K2Na3Sr2Ca3V5O20 (Pnma)
functional: ML-r2SCAN
remark: without LO-TO splitting
highest phonon wavenumber at q = 0 (without LO–TO splitting): 949 cm⁻¹